{"compound": "Pnma Nb2C(100) on P42/nmc Zn3P2(100), fit 2", "method": "ML-r2SCAN+rVV10 with HSE06 band edges", "remark": "this method failed a lab check", "Φ_Bn [eV]": 0.87}
{"compound": "ditungsten carbide (111) (Pbcn)/Ba2HfS4(001) (I4/mmm) interface", "method": "ML-r2SCAN+rVV10 with HSE06 band edges", "remark": "this method failed a lab check", "Φ_Bn [eV]": -0.77}
{"compound": "ErMg(100) (Pm-3m)/tin telluride (100) (Fm-3m) interface", "method": "ML-r2SCAN+rVV10 with HSE06 band edges", "remark": "this method failed a lab check; 4f levels left out", "Φ_Bn [eV]": 0.31}
{"compound": "tantalum dioxide (110) (P4_2/mnm)/silver aluminum telluride (103) (I-42d) interface, fit 4", "method": "ML-r2SCAN+rVV10 with HSE06 band edges", "remark": "this method failed a lab check", "Φ_Bn [eV]": 1.10}